At the ML-RPBE level, the (001) surface of Co4NB4 (space group Immm) shows an adsorption energy of S by RPBE of -0.98 eV. According to ML-RPBE, the (110) face of tetragonal silver gallium diselenide (AgGaSe2) (space group I-42d) has an adsorption energy of CO by RPBE of -0.11 eV. At the ML-RPBE level, a (0001)-oriented hexagonal TaFe6Au6 surface (space group P6/mmm) shows an adsorption energy of H by RPBE of -0.07 eV. At the ML-RPBE level, a (110)-oriented orthorhombic Ti3P3Rh surface (space group C2221) shows an adsorption energy of S by RPBE of -1.70 eV.